These calculated values have been blurred a little, so none is exact

compound & space group & system & method & remark & result \\
\hline
Al$_2$O$_3$ & R$\bar{3}$c & migration of the Pt interstitial, corundum, net charge 0 & approximate r2SCAN & r2SCAN's barrier changed by +0.32 eV from the smaller supercell to the larger, so it may not be converged in the cell's size & migration barrier (in all three dimensions) 0.6 eV \\
ZrO2 & P21/c & Ge migration by the interstitial mechanism, monoclinic, charge 0 & approximate r2SCAN & - & migration barrier (within the (1 0 0) plane) 2.52 eV \\
AlAs & F$\bar{4}$3m & diffusion of Al-site Si via Al vacancies, zinc-blende, doubly negative & approximate r2SCAN & - & migration barrier (in all three dimensions) 2.55 eV \\